Surrogate-model predictions

crystal, symmetry, system, method, result
α-quartz silica, -, Al_Si-Ca_Si, ML-DFT-HSE06, "binding energy of the complex (neutral defects, > 0 is attractive) 1.92 eV"
monoclinic hafnium oxide, -, Li_i-O_i, ML-DFT-HSE06, "binding energy of the complex (neutral defects, > 0 is attractive) 3.19 eV"
baddeleyite (zirconia), -, F_i-O_i, estimated DFT-HSE06, "binding energy of the complex (neutral defects, > 0 is attractive) 0.46 eV"
4H-silicon carbide, -, "C-vacancy-assisted migration of C-site Fe, +2 charge state", ML-predicted DFT-r2SCAN, migration barrier 5.55 eV
HfSiO4, I41/amd, Fe on Si's site next to La on Hf's site, ML-predicted DFT-HSE06, "binding energy of the complex (Fe_Si^2+ + La_Hf^- -> (Fe_Si-La_Hf)^+, > 0 is attractive) 0.92 eV"
sapphire (alumina), -, Ti on the Al site paired with an interstitial vanadium atom, ML-DFT-HSE06, "binding energy of the complex (Ti_Al^0 + vanadium_i^+ -> (Ti_Al-vanadium_i)^+, > 0 is attractive) 0.86 eV"
HZO, No. 7, "C_Zr-S_O, long-range-ordered alloy", ML-estimated DFT-HSE06, "binding energy of the complex (C_Zr^4- + S_O^- -> (C_Zr-S_O)^5-, > 0 is attractive) 1.92 eV"
beta-Si3N4, P63/m, P on N's site next to interstitial Li, ML-predicted DFT-HSE06, "binding energy of the complex (Fermi level at the conduction band minimum, > 0 is attractive) 0.21 eV"